1. a-Ge₂₇Se₁₉S₅₄ (at.%): ML-DFT (r2SCAN) (remark: a learned potential made the glass) zero-frequency dielectric constant 5.95
2. lanthanum lutetium selenide La₃LuSe₆ in R3̄: ML-r2SCAN and r2SCAN+rVV10 electronic contribution to the dielectric constant 5.90
3. cesium thorium uranium oxide Cs₂ThU₃O₁₂ in R3̄m, (0001) surface plane: ML-DFT (r2SCAN) surface energy 0.42 J m-2
4. potassium sodium vanadium bromide K₂NaVBr₆ in C2/m: ML-r2SCAN+U+rVV10 hole effective mass m_p* 6.8 m_e